Task: estimate the ML-r2SCAN+rVV10 result for tetragonal MgAs4(100) on cubic Li2AgSb(100), coincidence cell 3 (remark: this method failed a lab check).
Answer: work of separation (WoS) 0.87 J m-2